# Predictions of a model fitted to DFT for known or invented materials (not simulated directly)

Compound	Symmetry	Theory	Formation energy from the elements [eV atom⁻¹]
Hf2CuAs	P21/m	ML-r2SCAN meta-GGA	-0.7